| compound | symmetry | case | theory | remark | result |
|---|---|---|---|---|---|
| Ti<sub>3</sub>GaC<sub>3</sub> | P-3m1 | - | ML-r2SCAN+rVV10 | - | estimated band-gap energy 0.00 eV |
| YBTe3 | Cmc21 | (010) surface | ML-r2SCAN+rVV10 | - | surface energy 0.13 J m-2 |
| C-doped Ni at 450 K | - | - | ML-r2SCAN | - | GB segregation free energy -0.82 eV |
| fcc Pd | - | dilute-limit Al incorporation | ML-r2SCAN | - | dissolution energy from the elemental solute -2.68 eV |
| GaHf<sub>3</sub>N<sub>5</sub>(2-1-12) surface | P-31m | - | ML-r2SCAN | - | ionization potential 4.64 eV |
| glassy Al<sub>0.64</sub>La<sub>0.26</sub>Ti<sub>0.1</sub>O<sub>1.55</sub> | - | - | ML-r2SCAN+rVV10 | a learned potential made the glass | ΔE<sub>form</sub> -3.41 eV/atom |
| glassy Ge<sub>36</sub>Sb<sub>17</sub>Se<sub>19</sub>Te<sub>28</sub> | - | - | ML-r2SCAN | a learned potential made the glass | total dielectric constant (electronic + ionic) 31.2 |
| In0.625Ga0.375As/In0.1875Al0.8125As on InP(001) | - | - | ML-HSE06 with spin–orbit coupling | this method failed a lab check | conduction-band edge of the second layer above that of the first layer 0.85 eV |
| Cu<sub>6</sub>Sn<sub>5</sub> (001) on CoCr<sub>2</sub>O<sub>4</sub> (110) | - | - | ML-r2SCAN+rVV10 | this method failed a lab check | ideal work of separation (W<sub>sep</sub>) 1.36 J m-2 |
| Pnma SrRuO3(100) on Cmc21 Si2N2O(010) | - | - | ML-r2SCAN+rVV10 | this method failed a lab check | ideal work of separation (W<sub>sep</sub>) 2.63 J m-2 |
| WCo3 | P-6m2 | - | ML-r2SCAN | - | direction-averaged coefficient of linear thermal expansion (CLTE) at 300 K 11.2 ppm/K |
| film of ZrNi on GaN (0001) | - | - | ML-r2SCAN with HSE06 band edges | this method failed a lab check | n-type Schottky barrier 0.68 eV |
| glassy La<sub>0.42</sub>Al<sub>0.41</sub>Ge<sub>0.17</sub>O<sub>1.585</sub> | - | - | ML-r2SCAN+rVV10 | a learned potential made the glass | modulus of elasticity 90 GPa |
| glassy As<sub>24</sub>Ge<sub>22</sub>S<sub>31</sub>Se<sub>23</sub> | - | - | ML-r2SCAN+rVV10 | a learned potential made the glass | modulus of elasticity 18.9 GPa |
| Cu<sub>2</sub>SiS<sub>3</sub>(100) surface | Cmc2<sub>1</sub> | - | ML-r2SCAN | - | ionization potential 5.24 eV |
| film of CuZn (110) on B-ended rhenium diboride-type ReB<sub>2</sub> (0001) | - | - | ML-r2SCAN+rVV10 | this method failed a lab check | separation work 2.21 J m-2 |
| 1L-ZrSe<sub>2</sub> supported on CuZn (110) | - | - | ML-r2SCAN+rVV10 | - | unrelaxed work of separation W<sub>sep</sub> 0.69 J m-2 |
| P21/c MoO2(10-1) on R-3m KDyS2(10-14) | - | - | ML-r2SCAN+rVV10 with HSE06 band edges | this method failed a lab check; 4f levels left out | n-type Schottky barrier 2.25 eV |
| ScFeGa<sub>3</sub>(110) surface | Pm-3m | - | ML-r2SCAN | - | surface energy 1.36 J m-2 |
| AlB<sub>2</sub> (10-12)/cubic C (100) interface | - | - | ML-r2SCAN+rVV10 with HSE06 band edges | this method failed a lab check | n-type Schottky barrier 4.53 eV |
| Sr4Lu4PbO12 | P-1 | (100) surface, from the bulk band edges | ML-r2SCAN | - | ionization potential 4.93 eV |
| Be in Al at 700 K | - | - | ML-r2SCAN | - | GB segregation free energy -0.37 eV |
| Sr5Si3 on Ge(110) | - | - | ML-r2SCAN | - | interfacial energy γ -0.19 J m-2 |
| Li2Bi6Te9Se2 | P-1 | - | ML-r2SCAN+rVV10, without spin-orbit coupling, over all directions | - | electron band mass 0.208 m0 |